Approximate values from a learned model:

We ran ML-DFT-r2SCAN on Ni3Pt4B (I4/mmm) and found that its bare plasma frequency ωpl is 4.16 eV.

We ran ML-DFT-r2SCAN on Ti2AlSi (Cmcm) and found that its bare plasma frequency ωpl is 3.13 eV.